Output of a DFT surrogate.

formula, symmetry, case, theory, remark, result
amorphous As73La27 oxynitride with 38% N, -, -, ML-r2SCAN meta-GGA, a learned potential made the glass, formation energy -1.73 eV/atom
amorphous As14Ga6Te80, -, -, ML-HSE06 hybrid DFT, a learned potential made the glass, estimated band gap Eg excluding band-tail states 1.19 eV
chalcopyrite ZnSnSb₂ (101)/cubic RbF (100) junction, -, -, ML-r2SCAN+rVV10 with HSE06 band edges, -, valence-band offset (ZnSnSb₂ minus RbF) 4.13 eV
BaSr₄Zn₂, "Cmmm, #65", (010)-oriented surface, an ML model of the study of adsorption in HSE06+D4 (starting from r2SCAN's structures), -, energy of adsorption of OH from the D4-corrected HSE06 hybrid functional -2.13 eV